- CoSi2 on diamond(001): ML-r²SCAN interface energy per unit area 3.83 J/m2